Read every value below as a machine-learned estimate of what the stated method would give, not as a calculation or measurement. Some random noise has been added.

The value we adopt for the ML-predicted HSE06 binding energy of a defect pair in monolayer MoS2 with one Ru atom in place of a host Mo atom next to the Al adatom (remark: all defects neutral) is about 1.86 eV.
The entry for an extra Fe atom between lattice sites directly beside the Au interstitial in In2O3 (Ia-3) (remark: all defects neutral) records the ML-predicted HSE06 pairwise binding energy as 0.9 eV.
The ML-predicted HSE06 defect-defect binding energy for As on the Si sublattice as a nearest neighbour of Na at a site normally held by Si in α-quartz SiO2 (remark: all defects neutral) is 6.7 eV.
ML-predicted HSE06 | F at a site normally held by O and the Sr-on-Sc substitution in adjacent positions in the Sc2O3 lattice | association energy (energy released on pairing, with all species neutral) | about 5.45 eV
The defect binding energy (pair and separate parts all uncharged, positive means bound) for the nearest-neighbour configuration of the B_Si substitutional defect and the Ge_Si substitutional defect in α-quartz SiO2, according to ML-predicted HSE06, is about 1.73 eV.
The pairing energy (isolated neutral defects minus neutral pair, positive if bound) for interstitial Hf adjacent to interstitial Ag in wurtzite BeO, according to ML-predicted HSE06, is -0.42 eV.
The predicted pair dissociation energy (energy needed to split the neutral pair into isolated neutral defects) for a pair of adjacent defects in bulk hexagonal BN comprising one H atom in an interstitial position and a single P atom replacing N, using ML-predicted HSE06, is about 1.2 eV.
With exchange and correlation described by ML-predicted HSE06, the association energy (energy released on pairing, with all species neutral) for zinc-blende ZnS containing Se at a site normally held by S and Ca at a site normally held by Zn as nearest neighbours is 0.23 eV.
Based on ML-predicted HSE06, the neutral-state binding energy for zinc-blende AlAs containing C at a site normally held by As and interstitial Ta as nearest neighbours is estimated at 2.3 eV.
With the ML-predicted HSE06 functional, the binding energy (separated minus paired, all defects neutral) for the Pt interstitial and Sb at a site normally held by O in adjacent positions in the ZrO2 (P21/c) lattice works out to 3.5 eV.
Evaluating the neutral-state binding energy for a complex of Li at an interstitial site and the Br-on-S substitution at nearest-neighbour separation in bulk 2H-MoS2 with ML-predicted HSE06 gives 0.1 eV.
This section concerns W at a site normally held by La with a vacancy on the La sublattice as its nearest neighbour in hexagonal La2O3, whose association energy (energy released on pairing, with all species neutral) in ML-predicted HSE06 is 2.08 eV.
The predicted defect binding energy (pair and separate parts all uncharged, positive means bound) for a single Zn vacancy in the first coordination shell of one Ti atom in place of a host Zn atom in zinc-blende ZnSe, using ML-predicted HSE06, is 3.1 eV.
ML-predicted HSE06 | the 1NN complex of an extra Au atom between lattice sites with a single Bi atom replacing As in zinc-blende GaAs | pairing energy (isolated neutral defects minus neutral pair, positive if bound) | 0.22 eV
If ML-predicted HSE06 is used for the 1NN complex of Li at an interstitial site with Mo at an interstitial site in GaN (P63mc) (remark: all defects neutral), the resulting pair binding energy is 1.0 eV.
[ML-predicted HSE06] The defect-pair binding energy for an extra Mn atom between lattice sites immediately neighbouring an interstitial C atom in In0.5Ga0.5As, with In and Ga in alternate (001) planes (the real alloy is mostly random) (remark: all defects neutral) is 2.5 eV.
In ML-predicted HSE06, the neutral binding energy (referenced to the two isolated neutral defects, positive if pairing is favoured) associated with B at an interstitial site directly beside B at an interstitial site in GaSb is about 2.5 eV.
